Machine-learning estimates, not calculations

| Formula | Space group | Case | Method | Remark | Result |
|---|---|---|---|---|---|
| 4H-SiC | P63mc | (N(i)–Ga(Si)) defect complex | ML-predicted HSE06 | - | E_bind (Ga(Si)^× + N(i)^•• → (Ga(Si)-N(i))^••, energy cost of separating the pair) 1.15 eV |
| hexagonal La2O3 | - | (N(i)–Li(La)) defect complex | ML-estimated HSE06 | - | E_bind (neutral defects, energy cost of separating the pair) 3.57 eV |
| 2H-MoS2 | P63/mmc | (Cr(i)–Ge(Mo)) defect complex | ML-HSE06 | shallow levels aren't counted | transition level ε(-/0) measured from the VBM 1.43 eV |
| HfSiO4 | I41/amd | Ar migration by the interstitial mechanism, zircon-type, charge 0 | surrogate r²SCAN | - | migration barrier 0.14 eV |